Learned estimates of DFT results for materials that may not exist

We ran ML-r2SCAN meta-GGA on the trigonal Ni9Ir2Zn (0001) surface (P-3m1) and found that its E_vac − EF is 4.98 eV.

When LaB6 on an AlP(001) substrate is calculated with ML-r²SCAN with HSE06 band edges (remark: this method failed a lab check), the n-type Schottky barrier height is 0.61 eV.